{"compound": "triclinic Ba2SrNi6O9", "space_group": "P-1", "method": "ML-r2SCAN+U", "splitting between the top valence band and the next same-spin band [eV]": 0.062}
{"compound": "orthorhombic MnSbAsO4", "space_group": "Imma", "method": "ML-r2SCAN+U", "splitting between the top valence band and the next same-spin band [eV]": 0.073}
{"compound": "triclinic PtRuF6", "space_group": "P-1", "method": "ML-r²SCAN", "splitting between the top valence band and the next same-spin band [eV]": 0.352}
{"compound": "monoclinic Ca2GaIrO6", "space_group": "P2_1/c", "method": "ML-r²SCAN", "splitting between the top valence band and the next same-spin band [eV]": 0.006}
{"compound": "triclinic Ba2YGaFeO6", "space_group": "P-1", "method": "ML-r2SCAN+U", "splitting between the top valence band and the next same-spin band [eV]": 0.721}
{"compound": "trigonal Tl2PuI6", "space_group": "P-31m", "method": "ML-r2SCAN+rVV10", "splitting between the top valence band and the next same-spin band [eV]": 0.165}
{"compound": "V4Ga3FeO16", "space_group": "P3121", "method": "ML-r2SCAN+U", "splitting between the top valence band and the next same-spin band [eV]": 0.003}
{"compound": "double perovskite La2MgIrO6", "method": "ML-r²SCAN", "splitting between the top valence band and the next same-spin band [eV]": 0.002}
{"compound": "triclinic K2CuAlO4", "space_group": "P-1", "method": "ML-r2SCAN+U", "splitting between the top valence band and the next same-spin band [eV]": 0.077}
{"compound": "monoclinic CuMnAlSe3", "space_group": "Cm", "method": "ML-r²SCAN", "splitting between the top valence band and the next same-spin band [eV]": 0.181}
{"compound": "C10H18AuClCuN4Al4", "space_group": "C2221", "method": "ML-r2SCAN+rVV10", "splitting between the top valence band and the next same-spin band [eV]": 0.069}
{"compound": "orthorhombic NaSr2UTe5", "space_group": "Cmc2_1", "method": "ML-r²SCAN", "splitting between the top valence band and the next same-spin band [eV]": 0.022}
{"compound": "monoclinic NiTc2O5", "space_group": "Cc", "method": "ML-r2SCAN+U", "splitting between the top valence band and the next same-spin band [eV]": 0.016}
{"compound": "tetragonal SrAg2RuBr8", "space_group": "P-42m", "method": "ML-r2SCAN+rVV10", "splitting between the top valence band and the next same-spin band [eV]": 0.052}
{"compound": "tetragonal NiTiTeO6", "space_group": "P4_2nm", "method": "ML-r2SCAN+U", "splitting between the top valence band and the next same-spin band [eV]": 0.005}
{"compound": "triclinic B6H12CoN8O8", "space_group": "P-1", "method": "ML-r2SCAN+rVV10", "splitting between the top valence band and the next same-spin band [eV]": 0.100}
{"compound": "tetragonal Nb2Cr3O8", "space_group": "I-4", "method": "ML-r2SCAN+U", "splitting between the top valence band and the next same-spin band [eV]": 0.123}
{"compound": "monoclinic Mn3Sn3Te2O16", "space_group": "Cm", "method": "ML-r2SCAN+U", "splitting between the top valence band and the next same-spin band [eV]": 0.477}
{"compound": "monoclinic Sr2TaVO6", "space_group": "P2_1/c", "method": "ML-r2SCAN+U", "splitting between the top valence band and the next same-spin band [eV]": 0.005}
{"compound": "triclinic US4Cl", "space_group": "P-1", "method": "ML-r2SCAN+rVV10", "splitting between the top valence band and the next same-spin band [eV]": 0.077}
{"compound": "monoclinic FeAu3Ti2O10", "space_group": "P2_1", "method": "ML-r2SCAN+U", "splitting between the top valence band and the next same-spin band [eV]": 0.009}
{"compound": "monoclinic La5Ir2O12", "space_group": "C2/m", "method": "ML-r²SCAN", "splitting between the top valence band and the next same-spin band [eV]": 0.263}
{"compound": "CeSeO4", "space_group": "P21/c", "method": "ML-r2SCAN+U", "splitting between the top valence band and the next same-spin band [eV]": 0.002}
{"compound": "orthorhombic CuAlTiO5", "space_group": "Pnnm", "method": "ML-r2SCAN+U", "splitting between the top valence band and the next same-spin band [eV]": 0.005}